Surrogate-model predictions for known or invented materials

When the As(01-12)/monolayer InSe contact is calculated with ML-r²SCAN+rVV10 with HSE06 band edges (remark: this method failed a lab check), the electron barrier is 0.4 eV.

We ran ML-HSE06 with spin-orbit coupling where it matters, averaged at 300 K, over all directions on Cd3 S1 Te2 (space group P3m1, #156) and found that its mean hole mass in HSE06 is 0.5 mₑ.

When the (001) face of Hf1 Mn1 N2 (space group P4/mmm, #123) is calculated with ML-RPBE, the adsorption energy of OH by RPBE is -0.9 eV.

When InGaP (In content 43.75%)/In0.5Al0.3125Ga0.1875P on GaAs(110) is calculated with ML-HSE06+SOC (remark: this method failed a lab check), the hole barrier from the first layer into the second is 0.2 eV.